Estimates, from a fitted model

For each compound: ML-estimated band gap [eV]; ML-estimated Debye temperature [K]; ML-estimated volume per atom [Å³]; ML-estimated bulk modulus K [GPa]; ML-estimated thermal conductivity λ [W/m·K]
Ag3SH 1.42, 159, 16.09, 53, 0.62
RbKGa₇CrO₁₃ 3.37, 426, 13.25, 104, 2.80
CuMoN₂ 1.07, 435, 11.20, 212, 16.8
Na₂Sm₂Al₂O₇ 5.27, 496, 12.54, 112, 2.04
Sn0.15Ca0.85Se 2.48, 286, 26.1, 52, 1.58
Ho₂SiS₅ 2.70, 302, 20.9, 70, 1.63
BaLi₂SiSe₄ 3.21, 232, 24.9, 37.6, 1.44
P₀.₉₈Nb₀.₀₂ 0.89, 312, 20.8, 23.4, 13.0
La₂S₂Pd₂O₃ 1.59, 313, 16.81, 101, 3.35
Pd₀.₄₆₉Ir₀.₂₀₁S₂ 1.13, 255, 19.63, 37.8, 7.7
NiBr₁.₄Cl₀.₆ 2.74, 177, 23.3, 20.4, 2.63
SrCa₂Al₈SbP₉ 1.47, 402, 21.9, 68, 3.48
Ba₃SnF₂ 0.88, 202, 31.0, 35.2, 1.01
monoclinic Sr₂VInO₆ (P2₁/c) 2.56, 454, 12.93, 138, 2.82
Ga₁.₉In₀.₁S₃ 3.04, 302, 21.7, 45.4, 2.08
NaSmS₃ 2.32, 252, 23.3, 39.0, 1.14
Lu₂Se₃ 2.41, 216, 27.0, 55, 3.08
Ag₂CdSnSe₃O 1.28, 158, 24.1, 42.0, 0.51
OsSSe 1.53, 398, 16.07, 194, 13.0
Y₁.₆₉In₀.₃₁O₃ 4.99, 467, 14.51, 149, 5.3
LaCuPbS₃ 1.78, 233, 22.9, 50, 0.73
K₁.₂Na₀.₈O 3.22, 353, 18.07, 39.6, 2.59
Ni₀.₄₇Fe₀.₅₃O 2.51, 486, 9.92, 163, 8.5
Sm₀.₉₆Y₀.₀₄BSb₂O₈ 3.49, 416, 12.43, 123, 4.00